A fitted model's guesses (not calculations)

trigonal ordered Mg0.5Zn0.5O (P3m1), substitutional fluorine on the oxygen site | ML-r2SCAN with HSE06 band edges (remark: further charges may be stable) | transition level ε(+1/0) measured from the VBM: 3.47 eV
As2AlGaS4 (I-4), C on As's site | ML-HSE (remark: further charges may be stable) | transition level ε(+1/0) measured from the VBM: 0.20 eV